Machine-learning estimates, not calculations

baddeleyite-type HfO2, Fe substituting for Hf with Sr at a site normally held by Hf as its nearest neighbour
functional: estimated HSE06
stabilization energy of the pair in Fe_Hf(-1) + Sr_Hf(0) → Fe_Hf–Sr_Hf(-1): 1.07 eV

α-quartz SiO2 (P3221), interstitial H directly beside Al substituting for Si
functional: ML-estimated HSE06
energy gain upon Al_Si(-1) + H_i(-1) → Al_Si–H_i(-2): -0.9 eV